Estimates for ideal, clean interfaces

Q: What does ML-predicted r²SCAN+rVV10 give for Pm-3m ZrRu(110) on R-3m PdCoO2(0001)?
A: The ideal work of separation (W_sep) is 5.28 J m-2.

Task: estimate the ML-predicted r²SCAN+rVV10 result for a fluorite-type NiSi₂(110)/hexagonal Mo₂GaC(0001) stack.
Answer: ideal work of separation (W_sep) 4.36 J m-2

Q: What does ML-predicted r²SCAN+rVV10 give for a tetragonal Rb₂HgO₂(110)/tetragonal BaTe₂(100) stack?
A: The ideal work of separation (W_sep) is 0.39 J m-2.

Task: estimate the ML-predicted r²SCAN+rVV10 result for a rhombohedral Sr₂NI(101̄4)/hexagonal CdS(112̄0) stack.
Answer: ideal work of separation (W_sep) 0.61 J m-2

Q: What does ML-predicted r²SCAN+rVV10 give for Pm-3m MgAg(111) on Pa-3 PdSb2(111)?
A: The ideal work of separation (W_sep) is 2.73 J m-2.

Task: estimate the ML-predicted r²SCAN+rVV10 result for a tetragonal Ta₂Ni(110)/tetragonal LaOBr(001) stack (remark: this method failed a lab check: work of separation).
Answer: ideal work of separation (W_sep) 0.91 J m-2

Q: What does ML-predicted r²SCAN+rVV10 give for a tetragonal PbClF(001)/hexagonal WSe₂(0001) stack?
A: The ideal work of separation (W_sep) is 0.26 J m-2.

Task: estimate the ML-predicted r²SCAN+rVV10 result for Pm-3m ScPd3(111) on Fm-3m Rb2O(111) (remark: this method failed a lab check: work of separation).
Answer: ideal work of separation (W_sep) 0.65 J m-2

Q: What does ML-predicted r²SCAN+rVV10 give for a cubic Ba₃SnO(110)/cubic NaCl(100) stack (remark: this method failed a lab check: work of separation)?
A: The ideal work of separation (W_sep) is 0.29 J m-2.

Task: estimate the ML-predicted r²SCAN+rVV10 result for a tetragonal SrTiN₂(001)/chalcopyrite CaGeN₂(001) stack.
Answer: ideal work of separation (W_sep) 1.78 J m-2

Q: What does ML-predicted r²SCAN+rVV10 give for a C15 HfMo₂(100)/orthorhombic MgGeN₂(010) stack (remark: this method failed a lab check: work of separation)?
A: The ideal work of separation (W_sep) is 3.65 J m-2.

Q: What does ML-predicted r²SCAN+rVV10 give for a cubic VN(100)/cubic ScPtSb(100) stack (remark: this method failed a lab check: work of separation)?
A: The ideal work of separation (W_sep) is 1.32 J m-2.

Task: estimate the ML-predicted r²SCAN+rVV10 result for a trigonal Ti₂O(101̄0)/tetragonal CdAs₂(110) stack (remark: this method failed a lab check: work of separation).
Answer: ideal work of separation (W_sep) 2.93 J m-2

Q: What does ML-predicted r²SCAN+rVV10 give for a cubic HfB₁₂(110)/orthorhombic Li₂PdO₂(001) stack (remark: this method failed a lab check: work of separation)?
A: The ideal work of separation (W_sep) is 1.9 J m-2.

Q: What does ML-predicted r²SCAN+rVV10 give for P4132 Mo3Al2C(110) on Pm-3n V3Si(110)?
A: The ideal work of separation (W_sep) is 5.44 J m-2.

Task: estimate the ML-predicted r²SCAN+rVV10 result for P4/mmm CoPt(100) on Ccce AuSn4(001).
Answer: ideal work of separation (W_sep) 3.05 J m-2